Machine-learning estimates, not calculations

formula & space group & case & theory & result \\
\hline
orthorhombic disilicon dinitride oxide & - & $\mathrm{C_{i}}$ diffusion, -2 charge state & ML-r²SCAN & migration barrier 2.16 eV \\
4H-SiC & P63mc & Se on Si's site next to Ti on Si's site & ML-estimated HSE06 & E$_{b}$ for $\mathrm{Se_{Si}}$ (q = +1) + $\mathrm{Ti_{Si}}$ (q = 0) -> ($\mathrm{Se_{Si}}$-$\mathrm{Ti_{Si}}$) (q = +1) (isolated defects minus complex) 0.3 eV \\